Machine-learned estimates follow: all values approximate what the named method would give, and none is a calculation or measurement. Some random noise has been added.

The short answer is that the ML-predicted HSE06 hybrid DFT pairing energy for neutral defects (positive = bound) for Co on Si's site next to interstitial Zn in zinc-blende SiGe (F-43m, an ordered alloy) is about 2.5 eV.
[ML-predicted HSE06 hybrid DFT] The complex binding energy for neutral defects (energy released on pairing) for Fe_i-Bi_Si in Si-I is 0.2 eV.
Turning to interstitial F next to interstitial Zr in diamond-cubic Ge (Fd-3m), the ML-predicted HSE06 hybrid DFT binding energy (positive if they attract) (between neutral defects) amounts to 2.1 eV.
The ML-predicted HSE06 hybrid DFT prediction for the binding energy of the complex (neutral pair from neutral constituents, energy cost of separating the pair) of the Ga<sub>Si</sub>–Ba<sub>Ge</sub> center in zincblende SiGe (alloy in an ordered configuration) is about 0.7 eV.
Note that the ML-predicted HSE06 hybrid DFT binding energy (positive if they attract) (between neutral defects) for the (N_i + Cl_Ge) complex in germanium (Ge) is about 1.9 eV.
For a Fe–Nb defect pair (Fe_i–Nb_Ge) in zinc-blende SiGe (alloy in an ordered configuration), the pairing energy (neutral pair from neutral constituents, isolated defects minus complex) at the ML-predicted HSE06 hybrid DFT level of theory is about 1.8 eV.
Our ML-predicted HSE06 hybrid DFT estimate of the E_bind for neutral defects (energy cost of separating the pair) for La on Ge's site next to interstitial vanadium in zinc-blende SiGe (F-43m, an ordered alloy) is about 1.8 eV.
